# Machine-learning estimates for possibly hypothetical materials (not first-principles results)

Within ML-r²SCAN, ZrTaP (Pnma, orthorhombic) is found to have a reflectance (λ = 450 nm) of 49.8 %.
La15Zn4Fe2Ag2 (Pnna, orthorhombic) was studied in ML-r²SCAN, where its reflectance (λ = 650 nm) equals 63.6 %.
Co replacing Mg in MgTiO3 (R-3, rhombohedral) (growth conditions giving the lowest defect formation energy) was studied in ML-r2SCAN with HSE06 band edges (remark: further charges may be stable), where its charge-state 0 formation energy (E_F at the VB maximum) equals 0.05 eV.
Within ML-r²SCAN, Hf2Zr6PC (P-4m2, tetragonal) is found to have a density of states at the Fermi level with spin-orbit coupling of 0.83 per eV per atom.